Estimates, from a fitted model

Each compound, then its ML-estimated band gap [eV]
ErNi0.864Cr0.096Sb is 0.20
EuLiAs is 0.87
SrHf0.8Ti0.2O3 is 4.16
BSr0.3Pb5.7BrO7 is 2.87
Pr9SiB3Te9O11 is 1.66
Li2GeS3 is 3.26
ZrCdN2 is 2.22
Pb0.9Sr0.1S (Fm-3m, no. 225) is 0.81
Ga2MgSe2S2 is 2.88
Na3Mo0.97W0.03O4F (Pnma, no. 62) is 4.76
Mg0.93Al0.0096Zn2.022Ga0.0384O3 is 3.93
CdBa3Se4 is 2.68
CrSBr0.94Cl0.06 is 1.47
TbFe0.01Co0.99O3 is 1.29
K2CaMn2Se2O10 is 3.01
Rb2SnAs2Se6 is 1.47
LiSb0.25Bi0.75Te2 is 0.04
SmRbGeS4 is 3.14
Ti6Tb6NaClO24 is 3.49
NdTeBiO6 (P312, no. 149) is 3.24
Bi2Te0.24S2.76 is 0.87
BaZrS0.99Se2.01 (Pnma, no. 62) is 1.43
InAgSeS is 1.60
Y1.7Sc0.3SSe2 is 1.81
KInAl4Se8 is 2.85
BaNiS0.99Se0.01O is 1.02
Y3Ge2S6Br5 is 2.78
Sr0.92Pt0.08C2 is 2.32
CuFePSe4 is 1.38
CdAg2SnSe3.68Te0.32 is 1.03
Na0.5Ge0.3Si0.7Pb1.75S4 is 2.20
CdSr2SeO6 (P21/c, no. 14) is 3.73